Estimated by a model fitted to DFT

diamond cubic Si (space group Fd-3m), Pt on Si's site next to interstitial N by ML-estimated HSE (remark: shallow levels aren't counted) => (1+/0) charge transition level above the VBM 0.34 eV
4H-SiC (space group P6_3mc), Ga(Si)–Cu(C) center by ML-predicted HSE (remark: shallow levels aren't counted) => (2−/3−) charge transition level above the VBM 2.8 eV
alpha-Al2O3 (space group R-3c), C(Al)–Be(Al) center by ML-HSE (remark: shallow levels aren't counted) => (1−/2−) charge transition level above the VBM 5.3 eV
HfO2 (space group Pca21), Be on Hf's site next to interstitial H by ML-estimated HSE => Eb (energy cost of separating the pair) for neutral pair from neutral constituents 5.3 eV
β-Ga2O3 (space group C2/m), Te on O's site next to interstitial H by ML-predicted HSE (remark: shallow levels aren't counted) => (5+/3+) charge transition level below the CBM 3.55 eV